At the ML-DFT-r2SCAN level, hexagonal Y7Ni5In6Ge3 in P-6, hexagonal shows a plasma energy ħω_p of 2.35 eV.
At the ML-DFT-r2SCAN level, Be3Rh2Ru4 in C2/m shows a plasma energy ħω_p of 3.89 eV.